Estimated by a model fitted to DFT

We ran estimated r2SCAN+rVV10 on trigonal SnSe2(0001) with a cubic BaS(100) overlayer and found that its W_sep is 0.41 J/m².